These calculated values have been blurred a little, so none is exact

α-Al2O3, Zn occupying one Al site immediately neighbouring one La atom in place of a host Al atom by approximate HSE06 -> transition level above valence band (0/-1) 1.21 eV